Machine-learning estimates, not calculations

{"formula": "gallium(III) nitride (GaN)", "case": "C(N)–Cuᵢ pair", "xc": "ML-estimated HSE06", "Eb for (C(N)–Cuᵢ)⁺ formed from C(N)⁰ + Cuᵢ⁺ (energy cost of separating the pair) [eV]": 1.3}
{"formula": "ferroelectric orthorhombic hafnium dioxide", "case": "Al(Hf)–P(Hf) pair", "xc": "ML-HSE06", "Eb for neutral pair from neutral constituents (energy cost of separating the pair) [eV]": 4.18}